Estimates from a network trained on simulations for possibly hypothetical materials (not simulated directly).

## SInGeO6 (P42nm), at 300 K
ML-r2SCAN+U results
κ_lat without phonon-isotope scattering: 6.5 W m⁻¹ K⁻¹

## FePtSe4 (C2/m), neutral Se vacancy, Se-rich
ML-r2SCAN+rVV10 results
defect formation enthalpy ΔHf: 1.40 eV

## ZrZn2 on H-terminated diamond(001)
ML-r2SCAN with HSE06 band edges results
remark: this method failed a lab check
Schottky barrier Φn: 4.86 eV

## Bi4Au3Dy3 (I-43d)
ML-r2SCAN results
remark: 4f levels left out
predicted energy gap: 0.64 eV

## Ni3Ru deposited on a-SiO2
ML-r2SCAN results
remark: a learned potential made the glass; this method failed a lab check
effective metal work function: 4.33 eV

## Tl5La2Sb3 (Cmmm), (010) facet
ML-r2SCAN results
specific surface energy: 0.25 J m-2

## Zn2MgS3 (Imm2), Zn on the S site (Zn_{S}), in the growth that favours it most
ML-r2SCAN with HSE06 band edges results
remark: further charges may be stable
formation energy for EF in the middle of the band gap: 2.83 eV

## As (R-3m), dilute-limit Ag incorporation
ML-r2SCAN+rVV10 results
impurity solution energy relative to its pure element: 1.01 eV

## Be12Pu (Fm-3m)
ML-r2SCAN, quasi-harmonic to first order results
αV/3 at 300 K (r2SCAN): 11.2 ppm/K

## Tc3Ir deposited on a-HfO2
ML-r2SCAN results
remark: a learned potential made the glass
unrelaxed work of separation: 2.52 J m-2

## SbOF (P41)
ML-HSE06 results
predicted energy gap: 4.60 eV

## W in contact with GaN(0001)
ML-r2SCAN results
γ_int: 2.03 J m-2

## NdAsO3 (P21/m)
ML-r2SCAN results
hole eff. mass: 1.16 mₑ

## Hg2In6ZnTe12 (P-1)
ML-r2SCAN+rVV10 results
compression modulus: 25.2 GPa

## Cd2Mg3As6 (P-42m)
ML-r2SCAN results
electronic dielectric constant: 10.2

## InGeTe3 (R-3), interstitial H, in the growth that favours it most
ML-r2SCAN+rVV10 with HSE06 band edges results
remark: further charges may be stable
formation energy for EF in the middle of the band gap: 1.40 eV

## Ca3BN3 (P4/mmm), substitutional La impurity at the Ca site (La_{Ca}), in the growth that favours it most
ML-r2SCAN with HSE06 band edges results
remark: further charges may be stable
formation energy for EF in the middle of the band gap: -0.29 eV

## Zr6Ge7C (Imma)
ML-r2SCAN results
room-temperature resistivity: 63 μΩ cm

## amorphous Te0.46Ge0.33As0.13Sb0.08
ML-r2SCAN+D3 results
remark: a learned potential made the glass
predicted band gap excluding tail states: 0.98 eV

## ZnSe/GaAs0.75Sb0.25 on GaAs(110)
ML-HSE06+SOC results
remark: this method failed a lab check
band offset CBM(GaAs0.75Sb0.25) − CBM(ZnSe): 0.01 eV

## Ca2Ge3O8 (P21/c), substitutional Y impurity at the Ca site (Y_{Ca}), in the growth that favours it most
ML-r2SCAN with HSE06 band edges results
remark: further charges may be stable
formation energy for EF in the middle of the band gap: -0.56 eV

## Ga4PAs3 (P-43m), neutral As-site vacancy (V_{As}), As-rich
ML-r2SCAN+rVV10 results
defect formation enthalpy ΔHf: 3.90 eV

## ZrY2S5 (Pnma)
ML-r2SCAN and r2SCAN+rVV10 results
electronic dielectric constant: 8.2

## C18H30O2 (P-1), (110) surface
ML-r2SCAN+rVV10 results
IP: 5.10 eV

## ReLiO4 (R-3m)
ML-HSE06 results
predicted energy gap: 5.72 eV

## Sn2Ag3Al3TiS12 (P21), (30-4) facet
ML-r2SCAN+rVV10 results
IP: 6.04 eV

## PtRb2SeS (Imm2)
ML-G0W0 with spin-orbit coupling results
predicted energy gap: 2.51 eV

## amorphous Se0.54As0.36Ge0.1
ML-r2SCAN results
remark: a learned potential made the glass
total dielectric constant (electronic + ionic): 10.4

## AgMg(110) on N-ended Ti3AlN(001) (antiperovskite structure)
ML-r2SCAN+rVV10 results
remark: this method failed a lab check
work of separation W_sep: 1.91 J m-2

## Zr5HfN3 (C2/m), single N ↔ Zr site swap, charge: 0
ML-r2SCAN results
energy cost of swapping two nearby atoms: 9.27 eV

## amorphous Ti0.62Hf0.26Al0.12Ox
ML-r2SCAN+rVV10 results
remark: a learned potential made the glass
E-modulus: 134 GPa

## ZnNiSi2O6 (Pbca), neutral O vacancy, O-rich
ML-r2SCAN results
defect formation enthalpy ΔHf: 5.42 eV